# Values estimated by a neural network for materials that may not exist

## Pm-3m RuAl(110) on Fddd TiGe2(111)
ML-r2SCAN+rVV10 results
contact potential: 0.37 eV

## Dy(0001)/TiW(110) [bcc (110)] stack
ML-r2SCAN+rVV10 results
contact potential: -1.32 eV

## CuAu(101)/HoS(100) stack
ML-r2SCAN+rVV10 results
contact potential: 2.64 eV

## I-4 Ni3P(110) on P-3m1 Sb2Te(0001)
ML-r2SCAN+rVV10 results
contact potential: 0.55 eV

## Pd3S(110)/TiB(001) stack
ML-r2SCAN+rVV10 results
contact potential: 1.40 eV

## I4/mmm In(110) on Cmcm HfTe5(010)
ML-r2SCAN+rVV10 results
contact potential: -0.42 eV

## P42/n Zr3Ge(100) on P63/mmc Zr(0001), fit 4
ML-r2SCAN+rVV10 results
contact potential: -0.79 eV

## Cu3Sn(001)/NiS(11-20) stack
ML-r2SCAN+rVV10 results
contact potential: -1.06 eV

## ScS(100)/Ru(0001) stack
ML-r2SCAN+rVV10 results
contact potential: -2.43 eV

## I41/amd Sn(101) on P63/mmc Mg(0001)
ML-r2SCAN+rVV10 results
contact potential: 0.36 eV

## Sn(101)/CuAl2(101) stack
ML-r2SCAN+rVV10 results
contact potential: -0.44 eV

## NdTe(100)/HfC(100) stack, lattice match 2
ML-r2SCAN+rVV10 results
contact potential: -1.05 eV

## Pt(111)/SrAg5(10-10) stack
ML-r2SCAN+rVV10 results
contact potential: 2.29 eV

## Pm-3m HoTl(100) on P63/mmc Ti(0001)
ML-r2SCAN+rVV10 results
contact potential: -1.02 eV

## FeRh(110)/ErAs(100) stack
ML-r2SCAN+rVV10 results
contact potential: 0.87 eV

## NdSe(100)/NbB2(10-11) stack
ML-r2SCAN+rVV10 results
contact potential: -1.83 eV